Machine-learning estimates, not calculations

quartz-type GeO2, Cl_O-Si_Ge complex / ML-predicted HSE06 / binding energy for Cl_O(+1) + Si_Ge(0) → Cl_O–Si_Ge(+1) -0.2 eV
rutile SnO2, complex of substitutional C on the Sn sublattice and a Zn atom occupying a Sn site / surrogate HSE06 / binding energy (positive if they attract) (C_Sn(0) + Zn_Sn(0) → C_Sn–Zn_Sn(0)) 1.33 eV